{"compound": "Co2AlB2(1 3 1)", "space_group": "No. 65", "method": "ML-r2SCAN", "energy of adsorption of H2O (r²SCAN meta-GGA) [eV]": -0.61}
{"compound": "Na2Gd3Mg4Cu6Hg5(10-10)", "space_group": "No. 191", "method": "an ML model of the study of adsorption in HSE06 (starting from r2SCAN's structures)", "HSE06 adsorption energy of N [eV]": -0.80}
{"compound": "SiVN2", "space_group": "P4/mmm", "system": "(110) surface", "method": "ML-RPBE", "OH adsorption energy (RPBE) [eV]": -0.80}
{"compound": "V2WAu2C2(30-31)", "space_group": "No. 194", "method": "ML-RPBE", "adsorption energy of atomic oxygen at the GGA-RPBE level [eV]": -1.08}
{"compound": "scandium monoselenide (ScSe)", "space_group": "No. 194", "system": "(10-10) slab", "method": "ML-RPBE", "adsorption energy of atomic hydrogen at the GGA-RPBE level [eV]": -0.70}
{"compound": "CuNiMnSe4(0 1 0)", "space_group": "No. 31", "method": "an ML model of the study of adsorption in HSE06 (starting from r2SCAN's structures)", "HSE06 adsorption energy of H [eV]": 0.03}
{"compound": "TiNb5C4(1 1 -2)", "space_group": "No. 12", "method": "ML-r2SCAN", "ΔE_H* (r2SCAN) [eV]": -1.25}
{"compound": "Co8In", "space_group": "I4/mmm", "system": "(001) surface", "method": "ML-RPBE", "adsorption energy of atomic carbon at the GGA-RPBE level [eV]": 1.90}
{"compound": "MnCo2GaC", "space_group": "P4/mmm", "system": "(112) surface", "method": "ML-RPBE", "NH adsorption energy (RPBE) [eV]": -0.14}
{"compound": "Ce3Tl2(0001)", "space_group": "No. 194", "method": "ML-RPBE", "adsorption energy of atomic chlorine at the GGA-RPBE level [eV]": -2.69}
{"compound": "SiZr(1 1 0)", "space_group": "No. 216", "method": "ML-RPBE", "adsorption energy of atomic hydrogen at the GGA-RPBE level [eV]": -0.26}
{"compound": "Rb2Ag4S3", "space_group": "C2/m", "system": "(30-1) surface", "method": "ML-r2SCAN", "ΔE_H* (r2SCAN) [eV]": 0.41}
{"compound": "HfSc4N5", "space_group": "I4/m", "system": "(101) surface", "method": "ML-r2SCAN", "energy of adsorption of CO (r²SCAN meta-GGA) [eV]": -1.56}
{"compound": "TlIn6Al8IrO24(10-12)", "space_group": "No. 164", "method": "an ML model of the study of adsorption in HSE06 (starting from r2SCAN's structures)", "HSE06 adsorption energy of H2O [eV]": -1.57}
{"compound": "Y4Ir2Au(01-15)", "space_group": "No. 166", "method": "ML-RPBE", "CO adsorption energy (RPBE) [eV]": -1.68}
{"compound": "Ni3CuGa(0 1 1)", "space_group": "No. 62", "method": "ML-RPBE", "CO adsorption energy (RPBE) [eV]": -1.75}